trigonal bismuth zinc telluride BiZn2Te3 (P-3m1), (0001) facet by ML-RPBE → adsorption energy of H by RPBE 0.63 eV